* YGa2CuNi3 [P42nm]: ML-DFT (r2SCAN) intrinsic resistivity at 300 K 18.8 uOhm cm
* monoclinic Mo2NbC [C2/m, monoclinic]: ML-DFT (r2SCAN) intrinsic resistivity at 300 K 33.2 uOhm cm
* tetragonal LaY2Ti4Pd3 [I41/amd, tetragonal]: ML-DFT (r2SCAN) intrinsic resistivity at 300 K 115 uOhm cm
* Ta2NbB2 [P4/mbm]: ML-DFT (r2SCAN) intrinsic resistivity at 300 K 9.5 uOhm cm
* tetragonal TiFe2As [I4/mmm, tetragonal]: ML-DFT (r2SCAN) intrinsic resistivity at 300 K 24.5 uOhm cm
* orthorhombic ScRuB4 [Pbam, orthorhombic]: ML-DFT (PBEsol) intrinsic resistivity at 300 K 35.2 uOhm cm
* tetragonal Y5SnTe4 [I4/m, tetragonal]: ML-DFT (r2SCAN) intrinsic resistivity at 300 K 31.0 uOhm cm
* tetragonal AlZn5Fe5Ni [P-421m, tetragonal]: ML-DFT (PBEsol) intrinsic resistivity at 300 K 18.1 uOhm cm
* rhombohedral TaSe [R-3m, rhombohedral]: ML-DFT (PBEsol) intrinsic resistivity at 300 K 116 uOhm cm
* monoclinic Al3Ga2Co10Sb5 [C2/m, monoclinic]: ML-DFT (PBEsol) intrinsic resistivity at 300 K 26.5 uOhm cm
* cubic Co2HfMn [Fm-3m, cubic]: ML-DFT (PBEsol) intrinsic resistivity at 300 K 13.8 uOhm cm
* tetragonal MoZnAl2 [I4/mmm, tetragonal]: ML-DFT (r2SCAN) intrinsic resistivity at 300 K 14.3 uOhm cm
* monoclinic Hf19C16As4 [C2/m, monoclinic]: ML-DFT (r2SCAN) intrinsic resistivity at 300 K 20.4 uOhm cm
* tetragonal ZrRh4Ir [P4/mmm, tetragonal]: ML-DFT (r2SCAN) intrinsic resistivity at 300 K 16.2 uOhm cm
* Hf6TiHN6 [P4mm]: ML-DFT (r2SCAN) intrinsic resistivity at 300 K 24.5 uOhm cm
* tetragonal Cu2ZnAlS4 [I-42m, tetragonal]: ML-DFT (r2SCAN) intrinsic resistivity at 300 K 45.6 uOhm cm